# Values estimated by a neural network for possibly hypothetical materials (not calculations)

crystal & symmetry & system & theory & result \\
\hline
Co2 F6 Zn1 & P-31m & at T = 300 K & ML-r2SCAN+U & lattice contribution to thermal conductivity in the isotopically pure limit 6 W/m-K \\
Al2 Be1 N4 Si1 & Pc & temperature: 300 & ML-r2SCAN & κ_L (avg., isotopically pure, 300 K, r2SCAN-BTE) 118 W/m-K \\
Cr1 O12 V5 & C2 & at T = 300 K & ML-r2SCAN+U & lattice contribution to thermal conductivity in the isotopically pure limit 6 W/m-K \\
Ga4 Ge2 O12 Sn1 & Pmmn & - & ML-r2SCAN & κ_L (avg., isotopically pure, 300 K, r2SCAN-BTE) 13 W/m-K \\
Na5Li5ScInO8 & Pmmn & temperature: 300 & ML-r2SCAN & κ_L (avg., isotopically pure, 300 K, r2SCAN-BTE) 3.0 W/m-K \\
Ca4 F1 O12 P3 Ra1 & P63 & - & ML-r2SCAN & κ_L (avg., isotopically pure, 300 K, r2SCAN-BTE) 1.4 W/m-K \\
B1 F1 O4 P1 Rb1 & P-1 & at T = 300 K & ML-r2SCAN & lattice contribution to thermal conductivity in the isotopically pure limit 1.9 W/m-K \\
Ba2 Cu1 Ga1 S4 & P21/m & at T = 300 K & ML-r2SCAN & lattice contribution to thermal conductivity in the isotopically pure limit 0.9 W/m-K \\
F9 Mg1 Sb1 Si1 & R3c & at T = 300 K & ML-r2SCAN+rVV10 & lattice contribution to thermal conductivity in the isotopically pure limit 1.5 W/m-K \\
ordered Rb0.5K0.5ZnSb & P-3m1 & at T = 300 K & ML-r2SCAN+rVV10 & lattice contribution to thermal conductivity in the isotopically pure limit 2.6 W/m-K \\
Mg4P2O9 & P-3c1 & at 300 K & ML-r2SCAN & lattice contribution to thermal conductivity in the isotopically pure limit 9 W/m-K \\
F1 S1 Tb1 & P21/c & temperature: 300 & ML-r2SCAN+rVV10 & κ_L (avg., isotopically pure, 300 K, r2SCAN-BTE) 5 W/m-K \\
Dy2Pt2O7 pyrochlore & - & temperature: 300 & ML-r2SCAN & κ_L (avg., isotopically pure, 300 K, r2SCAN-BTE) 17 W/m-K \\
Ca3InRhO6 & R-3c & at 300 K & ML-r2SCAN & lattice contribution to thermal conductivity in the isotopically pure limit 4 W/m-K \\
La2MnBeAs2O2 & P-4m2 & at 300 K & ML-r2SCAN & lattice contribution to thermal conductivity in the isotopically pure limit 9 W/m-K \\
Cs2AgP & Cmcm & - & ML-r2SCAN & κ_L (avg., isotopically pure, 300 K, r2SCAN-BTE) 0.8 W/m-K \\
S2 Sc2 Te1 & Immm & at T = 300 K & ML-r2SCAN & lattice contribution to thermal conductivity in the isotopically pure limit 6 W/m-K \\
ordered Sr0.75Ca0.25ZnSe2 & R-3m & at T = 300 K & ML-r2SCAN & lattice contribution to thermal conductivity in the isotopically pure limit 1.5 W/m-K \\
dicalcium stannate & Pnma & at T = 300 K & ML-r2SCAN+rVV10 & lattice contribution to thermal conductivity in the isotopically pure limit 7 W/m-K \\
Al1 Bi1 Ni2 Zr2 & I-42d & temperature: 300 & ML-r2SCAN & κ_L (avg., isotopically pure, 300 K, r2SCAN-BTE) 10 W/m-K \\
BaSn2B2S6 & P21/c & at 300 K & ML-r2SCAN & lattice contribution to thermal conductivity in the isotopically pure limit 0.6 W/m-K \\
praseodymium oxysulphide & I4/mmm & at T = 300 K & ML-r2SCAN & lattice contribution to thermal conductivity in the isotopically pure limit 9 W/m-K \\
As1 Ba3 Bi1 & Pnma & at T = 300 K & ML-r2SCAN+rVV10 & lattice contribution to thermal conductivity in the isotopically pure limit 0.6 W/m-K \\
Ba1 Ge1 O2 & P-421m & - & ML-r2SCAN & κ_L (avg., isotopically pure, 300 K, r2SCAN-BTE) 2.0 W/m-K \\